At the ML-r²SCAN+rVV10 shifted to the HSE06 gap level, Na2Se·5H2O (Cmcm) shows a birefringence value (Δn) at λ = 589 nm of 0.069. At the ML-r2SCAN level, the (10-10) surface of Y6MnSi2S14 (P3) (from the bulk band edges) shows an electron affinity of 3.52 eV.